Provenance: each value below was estimated by a machine-learned model emulating the named method, and none was calculated or measured. Some random noise has been added.

In ML-estimated DFT (r2SCAN), the best-site segregation energy associated with the Er5Si3 (Mn5Si3 type)/Si (001) interface with an extra Na atom between lattice sites (remark: an idealized interface) is -1.5 eV.
In the ML-estimated hybrid DFT (HSE06) description of Cd on Si's site next to interstitial Zr in zinc-blende SiGe (F-43m, an ordered alloy), the association energy (energy cost of separating the pair) for neutral pair from neutral constituents is 1.81 eV.
The ML-estimated DFT (r2SCAN) prediction for the minimum segregation energy (interface minus semiconductor interior, at the most favourable site) of interstitial Cr at the junction of Rh2Si and Si (111) (remark: an idealized interface) is -1.9 eV.
ML-estimated r2SCAN+rVV10 predicts the relaxed separation work for Na (110) bonded to N-terminated ε-TaN-structured TaN (11-21) with an amount of C equivalent to 1.12 ML in between (remark: this method has passed no lab check, and failed one on pairs that react) to be 1.3 J/m^2.
For reference, the ML-estimated hybrid DFT (HSE06) binding energy of the complex (isolated defects minus complex) for neutral defects for Be on Y's site next to interstitial Ru in cubic Y2O3 (Ia-3) is about 5.33 eV.
We consider an interstitial N atom at the plane of contact between LaSi2 (ThSi2 type) and SiGe (001) (remark: an idealized interface), for which the ML-estimated DFT (r2SCAN) solute segregation energy (energy with the dopant at its preferred interface site less that with it in the semiconductor) is -3.0 eV.
Estimated E_bind for neutral defects (isolated defects minus complex) for the Nb interstitial paired with a substitutional In impurity at the Ge site in α-quartz germania (P3_121, trigonal) (ML-estimated hybrid DFT (HSE06)): 5.9 eV.
In the ML-estimated hybrid DFT (HSE06) description of a Mn–Nb defect pair (Mn(Si)–Nb(Si)) in Si-I, the Eb for neutral defects (energy released on pairing) is 2.8 eV.
The table lists the ML-estimated hybrid DFT (HSE06) binding energy (positive if they attract) (between neutral defects) for the (As_{Ga}–B_{i}) defect complex in monoclinic Ga2O3 as 0.14 eV.
[ML-estimated hybrid DFT (HSE06)] The association energy for neutral pair from neutral constituents (positive = bound) for a defect pair of C in an interstitial position and Zr in an interstitial position (C_i–Zr_i) in InP is 2.4 eV.
